Estimates, from a fitted model

# ML-estimated band-gap energy [electron volts]; ML-estimated elastic modulus [GPa]; ML-estimated highest phonon frequency [meV]; ML-estimated ion-clamped dielectric constant; ML-estimated Debye temperature [kelvin]
LiSrN | 1.4, 76, 76, 5.5, 372
La3Lu3In2Se12 | 1.4, 72, 27, 7.8, 222
I-42d Zn0.95Ni0.05GeP2 | 1.8, 125, 49, 10, 424
I4/mcm Na2Zn(SiS3)2 | 3.7, 37.9, 74, 4.1, 279
Ag2HgGe0.98Si0.02S4 | 1.8, 46.2, 53, 6.7, 204
Co1.59Al1.41O4 | 3.1, 235, 91, 3.8, 641
TaAg1.98Cu1.02Se4 | 2.2, 32.5, 33, 5.6, 162
Sb0.07B0.93 | 2.1, 372, 140, 8.0, 956